Estimates, from a fitted model

Columns: ML-estimated Debye temperature [kelvins]; ML-estimated thermal conductivity λ [W m⁻¹ K⁻¹]; ML-estimated formation energy [eV per atom]; ML-estimated linear thermal expansion coefficient [10⁻⁶/K]; ML-estimated volume modulus [GPa]
La3Ni3Se5 | 263 1.14 -1.44 15.7 74
EuAlPO | 348 3.69 -2.25 10.8 78
Tl(RhSe)2 | 184 5.5 -0.33 17.2 57
KAgPd | 198 54 -0.11 23.8 49.8
B2.5Mo5P0.5 | 517 23.1 -0.39 7.4 293
YCo2Ni2C | 381 9.3 -0.32 10.5 169
LaSnPd | 239 5.1 -0.96 14.2 84
Ag(FeSe)2 | 209 1.56 -0.26 16.5 53
CuScVS4 | 336 1.50 -1.25 11.6 90
HgNiS2 | 192 2.23 -0.36 16.6 44.3
Nb3S | 369 8.1 -0.59 8.1 200
BaNi2Bi2 | 160 9.7 -0.40 17.4 52
tetragonal LaZrPO (P4/nmm, no. 129) | 317 6.2 -2.49 11.0 110
TmHf2Pd4 | 230 15.0 -0.90 11.7 143
TiGe2Rh | 377 4.49 -0.64 11.5 156
Zr5Ge7Pd9 | 303 8.0 -0.84 12.3 151
orthorhombic Sb14Fe3 (Fddd, no. 70) | 259 1.70 -0.03 15.4 71
YPd2Cd | 225 35.2 -0.73 15.5 104
cubic Ba0.85Ta3.97Nb0.03Sb12 (Im-3, no. 204) | 263 2.86 -0.30 10.8 90
Fe3SnN | 365 8.0 -0.10 12.4 162
GdTlCu4 | 263 1.81 -0.22 15.3 101
cubic BaSnS3 (Pm-3m, no. 221) | 296 1.44 -1.35 13.3 63
CeCr2Ge2C | 398 7.3 -0.43 11.6 129
IrAsSe | 351 10.9 -0.64 7.0 171